In place of calculations or measurements, all entries below give a machine-learned model's estimate of what the named method would yield. Some random noise has been added.

Method: estimated HSE06; property: pair binding strength (energy by which the neutral pair lies below its separate neutral constituents); structure: the nearest-neighbour pair of interstitial Ni and interstitial Pt in InGaAs2 (P-4m2); value: 0.8 eV.
For W at an interstitial site attached to the vacancy-centred NV cluster in germanium (remark: all defects neutral), the binding energy of the added interstitial at the estimated HSE06 level of theory is 4.75 eV.
The entry for an extra Ta atom between lattice sites attached to the CV complex in Si (Fd-3m) records the estimated HSE06 interstitial detachment energy (cost of moving the added interstitial far from the cluster, all species neutral) as about 4.09 eV.
Property: neutral-pair binding energy; system: the first-neighbour pair formed by Si on the O sublattice and substitutional Y on the Sc site in Sc2O3; estimated HSE06 value: -0.3 eV.
In estimated r2SCAN+rVV10, the relaxed work of separation (cost per unit area of detaching the film, with the impurity on the more favourable face) associated with a layer of Cu(001) on a substrate of fluorite-type CaF2(111) with B at an areal density of 5.2 nm^-2 sandwiched between them (remark: this method failed a lab check: a work of adhesion's change between two substrates) is 0.4 J/m².
Here the pair binding strength (energy by which the neutral pair lies below its separate neutral constituents) for Sn occupying one W site as a nearest neighbour of the O adatom in monolayer WSe2 is given by estimated HSE06 as 0.8 eV.
Question: For the V_Sr defect directly beside a single Sn atom replacing Sr in tetragonal SrTiO3, what is the defect-pair binding energy (all species neutral, positive for attraction) in estimated HSE06? Answer: about 2.2 eV.
